Surrogate-model predictions

Fm-3m K2PtCl6(100) on Fddd InOF(011)
functional: estimated r2SCAN+rVV10
work of separation per unit area: 0.35 J m-2

tetragonal FePt(100) on tetragonal Pd4Se(100)
functional: estimated r2SCAN+rVV10
work of separation per unit area: 3.63 J m-2

Fd-3m LaNi2(100) on R-3m BaTiF6(01-12)
functional: estimated r2SCAN+rVV10
remark: this method failed a lab check: work of separation
work of separation per unit area: 1.19 J m-2

L12 ScRh3(111) on rhombohedral MgPdF6(01-12)
functional: estimated r2SCAN+rVV10
remark: this method failed a lab check: work of separation
work of separation per unit area: 3.59 J m-2

AuCu3-type TmIn3(111) on rhombohedral Ca2Pt3O8(0001)
functional: estimated r2SCAN+rVV10
remark: this method failed a lab check: work of separation
work of separation per unit area: 2.28 J m-2

antifluorite Ir2P(111) on α-Pt2Si(112)
functional: estimated r2SCAN+rVV10
work of separation per unit area: 3.19 J m-2

perovskite PrScO3(100) on orthorhombic Bi2GeO5(110)
functional: estimated r2SCAN+rVV10
work of separation per unit area: 1.48 J m-2

rhombohedral CuGaO2(11-20) on scheelite CaWO4(112)
functional: estimated r2SCAN+rVV10
work of separation per unit area: 0.98 J m-2

TaN(10-10) [P-62m] on cubic LaPb3(110)
functional: estimated r2SCAN+rVV10
work of separation per unit area: 2.48 J m-2

cubic LaMg(110) on trigonal Ta2C(0001)
functional: estimated r2SCAN+rVV10
work of separation per unit area: 2.91 J m-2

hexagonal AuSn(10-11) on hexagonal Co(0001)
functional: estimated r2SCAN+rVV10
work of separation per unit area: 2.82 J m-2

cubic BaZrO3(110) on cubic ZrOS(110)
functional: estimated r2SCAN+rVV10
work of separation per unit area: 1.68 J m-2

Fd-3m MgCu2(110) on Pnma PdSi(111)
functional: estimated r2SCAN+rVV10
work of separation per unit area: 2.77 J m-2

hexagonal Zn(0001) on orthorhombic Fe3Al2Si4(001)
functional: estimated r2SCAN+rVV10
work of separation per unit area: 2.33 J m-2

monoclinic Al2O3(100) on PbFCl-type LaSF(001)
functional: estimated r2SCAN+rVV10
work of separation per unit area: 0.36 J m-2

cubic Laves phase PrPt2(100) on cubic GaAs(100)
functional: estimated r2SCAN+rVV10
remark: this method failed a lab check: work of separation
work of separation per unit area: 2.75 J m-2